Approximate values from a learned model for materials that may not exist.

With ML-r²SCAN, we obtain for In5 O12 Rh3 [Pm] (temperature: 300) a directionally averaged lattice thermal conductivity κ$_{l}$ at 300 K for a monoisotopic composition (Peierls–Boltzmann equation, r2SCAN) of 7.7 W m⁻¹ K⁻¹.
Calculations on Cr1 F7 Sn1 [Cmme] (at 300 kelvin) with ML-r²SCAN+U yield a monoisotopic lattice thermal conductivity of 2.71 W m⁻¹ K⁻¹.
With ML-r²SCAN, we obtain for Ge2 Li2 Nb2 O12 Sr1 [P$\bar{1}$] (at 300 kelvin) a monoisotopic lattice thermal conductivity of 2.58 W m⁻¹ K⁻¹.
Calculations on Al1 B1 Mg1 O4 [C2/m] (temperature: 300) with ML-r²SCAN yield a directionally averaged lattice thermal conductivity κ$_{l}$ at 300 K for a monoisotopic composition (Peierls–Boltzmann equation, r2SCAN) of 10.9 W m⁻¹ K⁻¹.